Estimated by a model fitted to DFT

| Compound | Space group | Case | Method | Remark | Result |
|---|---|---|---|---|---|
| AlN | - | As–S complex (As_N–S_N) | surrogate HSE06 | - | binding energy of the complex (positive = bound) for As_N (q = +1) + S_N (q = +1) -> (As_N–S_N) (q = +2) -0.29 eV |
| 3C-SiC | F-43m | Au–N complex (Au_Si–N_C) | ML-predicted HSE06 | shallow levels aren't counted | charge-state transition level (1+/0) referenced to the VBM 0.17 eV |
| o-HfO₂ | Pca2₁ | O–Na complex (O_Hf–Naᵢ) | surrogate HSE06 | shallow levels aren't counted | charge-state transition level (1+/0) referenced to the VBM 2.87 eV |
| θ-Al2O3 | C2/m | Be on Al's site next to Sn on Al's site | estimated HSE06 | - | binding energy of the complex (positive = bound) for EF at midgap 0.68 eV |
| bixbyite In2O3 | Ia-3 | Hf on In's site next to a vacancy of O | ML-HSE06 | - | binding energy of the complex (positive = bound) for neutral pair from neutral constituents -0.56 eV |
| HfZrO4 | Pc | As on O's site next to W on Hf's site, an ordered alloy | ML-estimated HSE06 | - | binding energy of the complex (positive = bound) for As_O (q = -1) + W_Hf (q = -4) -> (As_O–W_Hf) (q = -5) 0.34 eV |
| GaN | - | Be–Ga complex (Beᵢ–Gaᵢ) | estimated HSE06 | - | binding energy of the complex (positive = bound) for EF at the CBM 0.7 eV |
| monoclinic Ga₂O₃ | - | Te–vacancy complex (Te_O–Va_O) | ML-predicted HSE06 | - | binding energy of the complex (positive = bound) for neutral pair from neutral constituents 0.64 eV |
| sinoite (Si₂N₂O) | - | N–Mn complex (N_O–Mnᵢ) | ML-HSE06 | - | binding energy of the complex (positive = bound) for N_O (q = -1) + Mnᵢ (q = +1) -> (N_O–Mnᵢ) (q = 0) 1.74 eV |
| BN | F-43m | Be–Sc complex (Be_B–Sc_B) | ML-HSE06 | - | binding energy of the complex (positive = bound) for neutral pair from neutral constituents 0.49 eV |
| CaF₂ | Fm-3m | P–Si complex (P_Ca–Si_Ca) | ML-estimated HSE06 | - | binding energy of the complex (positive = bound) for P_Ca (q = +3) + Si_Ca (q = +2) -> (P_Ca–Si_Ca) (q = +5) -0.43 eV |
| InGaZnO₄ | P2/m | Ba–N complex (Ba_In–Nᵢ), an ordered alloy | surrogate HSE06 | - | binding energy of the complex (positive = bound) for neutral pair from neutral constituents 1.66 eV |